ML estimates (not first-principles results):

We ran ML-r2SCANh on Ba3As4O13 (C2/c) and found that its static dielectric constant is 9. We ran ML-r2SCAN+U and HSE06 on VSb(AsO4)2 (P21/m) and found that its static dielectric constant is 11. We ran ML-r2SCAN on LaGaSe3 (I-4m2) and found that its static dielectric constant is 18. When BaCu2O4 (Imma) is calculated with ML-r2SCAN+U and HSE06, the static dielectric constant is 10. We ran ML-r2SCAN+rVV10 on TlInCl2 (Amm2) and found that its static dielectric constant is 27. When Ca3FeSi2O8 (Pmc21) is calculated with ML-r2SCAN+U, with HSE06's ε∞, the static dielectric constant is 9. We ran ML-r2SCAN and r2SCAN+rVV10 on K2InCl3 (Pmmn) and found that its static dielectric constant is 9. When CsHgBeF6 (C2) is calculated with ML-r2SCANh, the static dielectric constant is 6.4. We ran ML-PBE0 on Sr3Si6Se6(CN2)3N4 (P3) and found that its static dielectric constant is 8. We ran ML-HSE06+D3 on dysprosium aluminum garnet (Dy3Al5O12) and found that its static dielectric constant is 11. When Ca2Fe(BO3)2 (P-1) is calculated with ML-r2SCAN+U and HSE06, the static dielectric constant is 11. We ran ML-r2SCAN on Cu3NbS4 (Pna21) and found that its static dielectric constant is 8. We ran ML-r2SCAN and r2SCAN+rVV10 on RbRaAsS4 (I4) and found that its static dielectric constant is 8. When Gd3ScTi2O10 (P21) is calculated with ML-PBE0, the static dielectric constant is 31. We ran ML-r2SCAN on AgGaTeS (Cc) and found that its static dielectric constant is 11. When Y(PoO3)Cl (Pnma) is calculated with ML-r2SCAN, the static dielectric constant is 14.